Output of a DFT surrogate (not simulated directly).

Ba4SiPbI6 (C2) by ML-r²SCAN+rVV10 → estimated band-gap energy 1.36 eV
Ru (P63/mmc), Ga at infinite dilution by ML-r²SCAN → E_sol relative to the pure solute element -0.06 eV
In0.25Al0.125Ga0.625As/Al0.6875Ga0.3125As on GaAs(001) by ML-HSE06+SOC (remark: this method failed a lab check) → CBM of Al0.6875Ga0.3125As relative to In0.25Al0.125Ga0.625As 0.37 eV
Zr2Os3NiGe4 (P-4m2) by ML-r²SCAN → estimated band-gap energy 0.00 eV
Ba3Y2O6 (I4/mmm), C on O's site by ML-HSE06 (remark: further charges may be stable) → acceptor level (−1/0) above Ev 2.61 eV
TaAg4Sn3MoSe9 (P21/m) by ML-r²SCAN+rVV10 → ħω_p 1.28 eV
Bi2MoO6 (Pmn21), bismuth on the molybdenum site (BiMo), at the chemical potential limit most favorable to the defect by ML-r²SCAN with HSE06 band edges (remark: further charges may be stable) → formation energy for EF in the middle of the band gap 2.08 eV
Si16H21N3 (Cc) by ML-HSE06 → estimated band-gap energy 3.50 eV
CaLa11Ti3Pt7 (11-1) (Cc) by ML-r²SCAN → surface energy γ 0.87 J/m2
Dy3NiAlSe7 (P63) by ML-r²SCAN → bulk modulus B0 57 GPa
Zn5FeGeO8 (Immm) by ML-HSE06 → estimated band-gap energy 0.93 eV
amorphous Si0.49Ta0.41Li0.1O1.14N0.61 by ML-r²SCAN (remark: a learned potential made the glass) → formation energy per atom -2.16 eV atom⁻¹
Ba7CuRu16O48 (Cm) by ML-r²SCAN+U → bulk modulus B0 86 GPa
K2Ti4O9 (P2) by ML-r²SCAN+U → estimated band-gap energy 3.55 eV
C16H12K2O6 (P21/c), Cl on O's site by ML-r²SCAN+rVV10 with HSE06 band edges (remark: further charges may be stable) → donor level (0/+1) above Ev 2.62 eV
Y3Ag2Pd3 (10-11) (P63/mcm) by an ML model of the study of adsorption in HSE06 (starting from r²SCAN's structures) → DFT-HSE06 adsorption energy of atomic hydrogen -0.72 eV
face-centered cubic Zn, As at infinite dilution by ML-r²SCAN → E_sol relative to the pure solute element 0.72 eV
SnPtIn4 (Pmma), neutral platinum vacancy defect (VPt), Pt-rich by ML-r²SCAN → ΔEf 1.80 eV
TiPt8 on GaAs(001) by ML-r²SCAN → γ_int 0.20 J/m2
monolayer zirconium diselenide/iridium ditelluride by ML-r²SCAN+rVV10 with HSE06 band edges (remark: this method failed a lab check) → n-type barrier height 0.26 eV
Zr2AuGa3 (Cm) by ML-r²SCAN → bulk modulus B0 128 GPa
SnCuIn2 (001) (Cmcm) by ML-r²SCAN+rVV10 → surface energy γ 0.66 J/m2
Au2Ga deposited on indium arsenide (110) by ML-r²SCAN with HSE06 band edges (remark: this method failed a lab check) → n-type barrier height -0.28 eV
PbZr0.25Sn0.75O3/La0.5Y0.5ScO3 on K0.5Ag0.5NbO3(001) by an ML model of a dielectric-dependent hybrid+SOC (remark: this method failed a lab check) → CBM of La0.5Y0.5ScO3 relative to PbZr0.25Sn0.75O3 2.45 eV
Im-3m Mo(110) on P-4m2 InGaSb2(100) [zincblende (110)] by ML-r²SCAN+rVV10 (remark: this method failed a lab check) → ideal work of separation 2.48 J/m2
Y2Fe17 (P63/mmc) by ML-r²SCAN → average linear thermal expansion coefficient at room temperature 11.2 ×10⁻⁶ K⁻¹
La3SbO7 (P-1) by ML-r²SCAN → static εr 21.8
RbTe4 (P21/c) by ML-r²SCAN+rVV10 (remark: without LO-TO splitting) → maximum zone-center phonon frequency (no LO-TO splitting) 177 cm⁻¹
In7GaO12 (0001) (R-3) by ML-r²SCAN → ionization energy 6.58 eV
GaAs0.875P0.125/GaAs0.8125P0.1875 on In0.1875Ga0.8125P(001) by ML-HSE06+SOC (remark: this method failed a lab check) → VBM of GaAs0.875P0.125 relative to GaAs0.8125P0.1875 0.04 eV
Mg2GeO4 (Fd-3m), antimony on the germanium site (SbGe), at the chemical potential limit most favorable to the defect by ML-r²SCAN with HSE06 band edges (remark: further charges may be stable) → formation energy for EF in the middle of the band gap 0.23 eV
seligmannite (PbCuAsS3), (111) slab by ML-r²SCAN+rVV10 → surface energy γ 0.47 J/m2